Estimates for ideal, clean interfaces

Zn(0001) deposited on Co2Si-type Ni<sub>2</sub>Si(101) by ML-r2SCAN+rVV10 (remark: this method has passed no lab check, and failed one on pairs that react) → interface separation energy 2.43 J/m2
Ag<sub>2</sub>F(01-11) (P-3m1)/Cr<sub>2</sub>AlC(10-10) (P6<sub>3</sub>/mmc) junction by ML-r2SCAN+rVV10 → work of separation per unit area 1.78 J/m2